Properties predicted by machine learning for known or invented materials (not first-principles results).

Crystal & Functional & Remark & Mean coordination of the cations \\
\hline
Hf$_{0.93}$La$_{0.07}$O$_{0.605}$N$_{0.907}$ glass & ML-r2SCAN+rVV10 & a learned potential made the glass & 5.81 \\
80.2SiO$_2$·7.2La$_2$O$_3$·6.6P$_2$O$_5$·6B$_2$O$_3$ glass & ML-r2SCAN+rVV10 & a learned potential made the glass & 4.18 \\
19Al$_2$O$_3$·34.5ZnO·26.2TiO$_2$·20.2SnO$_2$ glass & ML-r2SCAN+rVV10 & a learned potential made the glass & 4.93 \\
69.1ZnO·16.8GeO$_2$·9.4SiO$_2$·4.7Ga$_2$O$_3$ glass & ML-r2SCAN+rVV10 & a learned potential made the glass & 4.26 \\
amorphous Zr55Hf30Si15 oxide & ML-r2SCAN+rVV10 & a learned potential made the glass & 6.09 \\
42HfO$_2$·41SiO$_2$·17ZrO$_2$ glass & ML-r2SCAN+rVV10 & a learned potential made the glass & 5.26 \\
74.7SiO$_2$·9.9Al$_2$O$_3$·15.4ZnO glass & ML-r2SCAN+rVV10 & a learned potential made the glass & 4.01 \\
amorphous In94P6 oxide & ML-r2SCAN+rVV10 & a learned potential made the glass & 5.55 \\
63.3TiO$_2$·25.6HfO$_2$·11.1Al$_2$O$_3$ glass & ML-r2SCAN+rVV10 & a learned potential made the glass & 5.67 \\
55Ta$_2$O$_5$·40.3SiO$_2$·4.7ZrO$_2$ glass & ML-r2SCAN+rVV10 & a learned potential made the glass & 5.13 \\
amorphous Pb92Si8 oxide & ML-r2SCAN+rVV10 & a learned potential made the glass & 4.27 \\
71.6SiO$_2$·13.6B$_2$O$_3$·14.8ZnO glass & ML-r2SCAN+rVV10 & a learned potential made the glass & 3.71 \\